Estimates, from a fitted model

For each compound: ML-estimated energy gap [eV]; ML-estimated Debye temperature Θ_D [K]; ML-estimated mean atomic volume [Å³ per atom]
S1 Te1: 1.38, 170, 27.7
Ba₃Na₀.₉₇Ag₀.₀₃NbO₆: 3.59, 320, 16.47
S4 Sb2 Zn1: 1.79, 210, 23.7
TlNaTe2: 0.71, 130, 32.1
Cd3 Cl2 H6 Ni1 O6: 4.04, 300, 11.86
Zn₀.₈₅Ni₀.₁₅F₂: 6.89, 420, 11.36
AuH3OBr4: 1.98, 120, 21.3
La4 Pt3 S12 [R3̄, #148]: 1.23, 270, 21.5
Dy₁.₆₇La₀.₃₃Zr₂O₇: 4.88, 520, 13.35
Nb₀.₀₅Zr₀.₉₅Se₂: 0.94, 220, 24.8
Cs6 Na5 O22 Tb11: 4.81, 340, 16.71
Fe₂.₉₇Ba₀.₀₃P₂O₈ [P2₁/c, #14]: 3.33, 500, 11.51
Al1.02In1.96Ga1.02As0.02P3.98: 2.21, 370, 22.7
SnH₅CI₂.₅₄Br₀.₄₆N₂: 1.68, 150, 20.4
TcAsH4O4: 3.47, 280, 11.25
Nd₀.₀₁Pr₁.₉₉TeO₂: 2.56, 270, 21.3